Neural-network predictions for known or invented materials:

1. RbTlSn₂Br₃Cl₃ (space group P1̄): ML-r2SCAN+rVV10 estimated band-gap energy (incl. SOC) 2.66 eV
2. ScCrN₃ (space group P1): ML-DFT-HSE06 estimated band-gap energy (incl. SOC) 1.55 eV